Estimated by a model fitted to DFT

- I41/amd Mo2N(001) on Pm-3m NbO(100): estimated r2SCAN+rVV10 work of separation (WoS) 4.88 J m⁻²
- trigonal Ge2As2Te5 (0001)/hexagonal CdS (0001)B: estimated r2SCAN+rVV10 work of separation (WoS) 0.42 J m⁻²
- Au(111) on C-ended Ti3AlC(001) (antiperovskite structure): estimated r2SCAN+rVV10 (remark: this method has passed no lab check, and failed one on pairs that react) interfacial cleavage energy 2.57 J m⁻²
- cubic Cs (100)/cubic ThN (111): estimated r2SCAN+rVV10 work of separation (WoS) 0.86 J m⁻²
- orthorhombic Cu2HgSiSe4 (110)/rhombohedral CrBr3 (0001): estimated r2SCAN+rVV10 work of separation (WoS) 0.23 J m⁻²
- orthorhombic VB (010)/tetragonal Mo2N (100): estimated r2SCAN+rVV10 work of separation (WoS) 4.98 J m⁻²
- AgMg(110) on CaTiO3(100) (orthorhombic perovskite structure): estimated r2SCAN+rVV10 (remark: this method failed a lab check: a work of adhesion's change between two substrates) interfacial cleavage energy 1.05 J m⁻²
- Pnma YCuS2(101) on Cmc21 Cs2S3(010): estimated r2SCAN+rVV10 work of separation (WoS) 0.59 J m⁻²
- I4/mmm NbGa3(001) on Fm-3m Al(100): estimated r2SCAN+rVV10 work of separation (WoS) 2.79 J m⁻²
- rhombohedral RbHoS2 (11-20)/rhombohedral RbYS2 (11-20): estimated r2SCAN+rVV10 work of separation (WoS) 0.56 J m⁻²
- tetragonal Pa (110)/cubic SiGe (110): estimated r2SCAN+rVV10 (remark: this method failed a lab check: work of separation) work of separation (WoS) 2.99 J m⁻²
- R-3m KTbS2(10-14) on Imma BaPbO3(001): estimated r2SCAN+rVV10 work of separation (WoS) 0.93 J m⁻²
- Pnma Ir3Si4(100) on I4/mmm Hf3Te2(001): estimated r2SCAN+rVV10 work of separation (WoS) 0.91 J m⁻²
- cubic MgPd (110)/cubic ZrO2 (111): estimated r2SCAN+rVV10 (remark: this method failed a lab check: work of separation) work of separation (WoS) 1.08 J m⁻²
- cubic TiRu (100)/cubic GaSb (100): estimated r2SCAN+rVV10 (remark: this method failed a lab check: work of separation) work of separation (WoS) 3.83 J m⁻²
- P42/mnm Ti2N(110) on Pbcn W2C(101): estimated r2SCAN+rVV10 work of separation (WoS) 6.43 J m⁻²
- tetragonal Mn2Au (103)/cubic Ca (110): estimated r2SCAN+rVV10 work of separation (WoS) 1.82 J m⁻²
- hexagonal Zr (10-11)/tetragonal MoSi2 (101): estimated r2SCAN+rVV10 work of separation (WoS) 4.3 J m⁻²
- trigonal Ni2In3 (10-10)/tetragonal NbRu (111): estimated r2SCAN+rVV10 work of separation (WoS) 3.63 J m⁻²
- Cmcm CaTi2O4(001) on P6/mmm ScB2(10-11): estimated r2SCAN+rVV10 work of separation (WoS) 1.92 J m⁻²
- rhombohedral Ti8C5 (01-12)/tetragonal CoGa3 (001): estimated r2SCAN+rVV10 work of separation (WoS) 3.09 J m⁻²
- trigonal Li2CeP2 (10-11)/cubic MgO (100): estimated r2SCAN+rVV10 work of separation (WoS) 0.56 J m⁻²
- P21/m ZrSe3(001) on Pnma GdAlO3(100): estimated r2SCAN+rVV10 work of separation (WoS) 0.7 J m⁻²
- orthorhombic Ca3VN3 (001)/tetragonal CuAlSe2 (110): estimated r2SCAN+rVV10 work of separation (WoS) 1.17 J m⁻²
- rhombohedral RbErS2 (10-14)/rhombohedral BaSnF6 (01-12): estimated r2SCAN+rVV10 work of separation (WoS) 0.74 J m⁻²
- tetragonal Zr5Te4 (100)/rhombohedral CaSnF6 (01-12): estimated r2SCAN+rVV10 (remark: this method failed a lab check: work of separation) work of separation (WoS) 0.67 J m⁻²
- tetragonal MoSi2 (110)/hexagonal Li3As (10-10): estimated r2SCAN+rVV10 (remark: this method failed a lab check: work of separation) work of separation (WoS) 1.34 J m⁻²
- hexagonal Ti2AlC (0001)/cubic CsBr (110): estimated r2SCAN+rVV10 (remark: this method failed a lab check: work of separation) work of separation (WoS) 0.55 J m⁻²
- cubic LaPd3 (100)/tetragonal Pt2Si (112): estimated r2SCAN+rVV10 work of separation (WoS) 3.06 J m⁻²
- Fm-3m CaO(100) on P-3m1 Rb2PtC2(10-10): estimated r2SCAN+rVV10 work of separation (WoS) 0.21 J m⁻²
- orthorhombic MoGe2 (100)/cubic Li2Te (110): estimated r2SCAN+rVV10 (remark: this method failed a lab check: work of separation) work of separation (WoS) 0.71 J m⁻²
- Fm-3m Ag(111) on I41/a CaZnF4(101): estimated r2SCAN+rVV10 (remark: this method failed a lab check: work of separation) work of separation (WoS) 0.62 J m⁻²